Machine-learning estimates, not calculations

{"compound": "P-3m1 Sc2C(0001) on Fm-3m Co2FeAl(110)", "method": "ML-estimated r²SCAN+rVV10", "work of separation (WoS) [J m-2]": 3.7}
{"compound": "NbN(001) covered by Ti(0001)", "method": "ML-estimated r²SCAN+rVV10", "remark": "this method has passed no lab check, and failed one on pairs that react", "interfacial cleavage energy [J m-2]": 3.6}
{"compound": "orthorhombic AuSn4(001)/hexagonal ScAl3C3(0001)", "method": "ML-estimated r²SCAN+rVV10", "remark": "this method failed a lab check: work of separation", "work of separation (WoS) [J m-2]": 1.9}
{"compound": "scheelite-type CaWO4(112)/rhombohedral Bi2Te3(0001)", "method": "ML-estimated r²SCAN+rVV10", "work of separation (WoS) [J m-2]": 0.3}
{"compound": "P63/mmc SrAgP(10-10) on F-43m ZnSe(110)", "method": "ML-estimated r²SCAN+rVV10", "work of separation (WoS) [J m-2]": 0.5}
{"compound": "cubic MgPd(110)/cubic LaZn(110)", "method": "ML-estimated r²SCAN+rVV10", "work of separation (WoS) [J m-2]": 2.1}
{"compound": "monoclinic Ta2Te3(20-1)/cementite-type Cr3C(010)", "method": "ML-estimated r²SCAN+rVV10", "work of separation (WoS) [J m-2]": 2.1}
{"compound": "Cd(0001) on ZnO(10−10) (wurtzite structure)", "method": "ML-estimated r²SCAN+rVV10", "remark": "this method failed a lab check: a work of adhesion's change between two substrates", "interfacial cleavage energy [J m-2]": 0.9}
{"compound": "F-43m CdSe(110) on P2/c ScNbO4(110)", "method": "ML-estimated r²SCAN+rVV10", "work of separation (WoS) [J m-2]": 0.4}
{"compound": "hexagonal Sr(0001)/tetragonal SnO(001)", "method": "ML-estimated r²SCAN+rVV10", "remark": "this method failed a lab check: work of separation", "work of separation (WoS) [J m-2]": 0.7}
{"compound": "L12 NbRh3(111)/α-GaF3(0001)", "method": "ML-estimated r²SCAN+rVV10", "remark": "this method failed a lab check: work of separation", "work of separation (WoS) [J m-2]": 2}
{"compound": "tetragonal SrGa4(112)/orthorhombic Cu2GeTe3(010)", "method": "ML-estimated r²SCAN+rVV10", "work of separation (WoS) [J m-2]": 0.9}
{"compound": "tetragonal BaS3(101)/orthorhombic La3TaO7(110)", "method": "ML-estimated r²SCAN+rVV10", "work of separation (WoS) [J m-2]": 1.3}
{"compound": "MgCu2-type YNi2(110)/orthorhombic VB(010)", "method": "ML-estimated r²SCAN+rVV10", "work of separation (WoS) [J m-2]": 4.5}
{"compound": "trigonal GeO2(10-11)/zinc-blende BN(110)", "method": "ML-estimated r²SCAN+rVV10", "work of separation (WoS) [J m-2]": 1.5}
{"compound": "Pm-3m Pd3Sn(100) on C2/m Ni3Sn4(001)", "method": "ML-estimated r²SCAN+rVV10", "work of separation (WoS) [J m-2]": 3.6}
{"compound": "defect chalcopyrite ZnAl2Se4(001)/trigonal BaSb2O6(10-12)", "method": "ML-estimated r²SCAN+rVV10", "work of separation (WoS) [J m-2]": 1.6}
{"compound": "P63/mmc Mo2GaC(0001) on R-3c Al2O3(0001)", "method": "ML-estimated r²SCAN+rVV10", "remark": "this method failed a lab check: work of separation", "work of separation (WoS) [J m-2]": 1.7}
{"compound": "cubic CaSe(100)/rhombohedral Al4C3(0001)", "method": "ML-estimated r²SCAN+rVV10", "work of separation (WoS) [J m-2]": 0.5}
{"compound": "cubic Ba3SnO(111)/cubic LaCd(100)", "method": "ML-estimated r²SCAN+rVV10", "work of separation (WoS) [J m-2]": 1.5}
{"compound": "hexagonal Hf5Si3(0001)/body-centered cubic W(110)", "method": "ML-estimated r²SCAN+rVV10", "work of separation (WoS) [J m-2]": 4.7}
{"compound": "Cmcm ZrGe2(010) on P63/mmc ZrNi3(0001)", "method": "ML-estimated r²SCAN+rVV10", "work of separation (WoS) [J m-2]": 3.4}
{"compound": "3C-Ag(111)/cubic Sc3InN(110)", "method": "ML-estimated r²SCAN+rVV10", "work of separation (WoS) [J m-2]": 1.9}
{"compound": "Cu3Au-type HfIr3(110)/rhombohedral NiS(11-20)", "method": "ML-estimated r²SCAN+rVV10", "work of separation (WoS) [J m-2]": 3.1}
{"compound": "L12 Ni3Si(100)/trigonal Ti2O(0001)", "method": "ML-estimated r²SCAN+rVV10", "work of separation (WoS) [J m-2]": 5.9}
{"compound": "α-cristobalite-type SiO2(111) covered by Zn(0001)", "method": "ML-estimated r²SCAN+rVV10", "remark": "this method failed a lab check: a work of adhesion's change between two substrates", "interfacial cleavage energy [J m-2]": 0.3}
{"compound": "tetragonal ZrAl3(101)/orthorhombic PtGe2(110)", "method": "ML-estimated r²SCAN+rVV10", "work of separation (WoS) [J m-2]": 2.5}
{"compound": "cubic SrPd2(111)/hexagonal MoN(11-20)", "method": "ML-estimated r²SCAN+rVV10", "work of separation (WoS) [J m-2]": 2.7}
{"compound": "bct In(001)/orthorhombic RuGa2(111)", "method": "ML-estimated r²SCAN+rVV10", "remark": "this method failed a lab check: work of separation", "work of separation (WoS) [J m-2]": 1.7}
{"compound": "orthorhombic NiSi(001)/triclinic Bi4O7(010)", "method": "ML-estimated r²SCAN+rVV10", "remark": "this method failed a lab check: work of separation", "work of separation (WoS) [J m-2]": 0.9}
{"compound": "mullite-type Bi2Al4O9(010)/cubic BP(110)", "method": "ML-estimated r²SCAN+rVV10", "work of separation (WoS) [J m-2]": 0.7}
{"compound": "LaInO3(001) covered by NiAl(110)", "method": "ML-estimated r²SCAN+rVV10", "remark": "this method failed a lab check: a work of adhesion's change between two substrates", "interfacial cleavage energy [J m-2]": 2}